Predictions of a model fitted to DFT for possibly hypothetical materials (not first-principles results):

compound  space group  system  theory  remark  (0/-) charge transition level above the VBM [eV]
triclinic magnesium pyroborate  -  Be_B defect  ML-HSE06  further charges may be stable  1.3
MgAl2O4  Fd-3m  Co on Al's site  ML-HSE06  further charges may be stable  3.2
RbSn2Te2P4Rh  #14  V_P defect  ML-r2SCAN with HSE06 band edges  further charges may be stable  0.6
LaNbO4 (lanthanum niobate)  #12  F_O defect  ML-r2SCAN with HSE06 band edges  further charges may be stable  4.7
Ag2CdSiSe2S2  #4  B_Si defect  ML-r2SCAN with HSE06 band edges  further charges may be stable  0.3
ordered W0.5Mo0.5S2  #17  Nb_Mo defect  ML-DD-RSH-CAM  further charges may be stable  0.1
Cu2InAlTe4  #82  Sn_In defect  ML-r2SCAN+rVV10 with HSE06 band edges  further charges may be stable  1.1
SrZn2As2  #62  Cr_Sr defect  ML-HSE06  further charges may be stable  0.4
KPaV2O8  P-3m1  interstitial O  ML-r2SCAN with HSE06 band edges  further charges may be stable  2.8
La2O3 (lanthanum oxide)  #2  Zn_La defect  ML-r2SCAN with HSE06 band edges  further charges may be stable  1.2
Sr2ScGaO5  Ima2  Mn on Sr's site  ML-r2SCAN with HSE06 band edges  further charges may be stable  3.9
leiteite (zinc metaarsenite)  -  Li_Zn defect  ML-r2SCAN+rVV10 with HSE06 band edges  further charges may be stable  1.2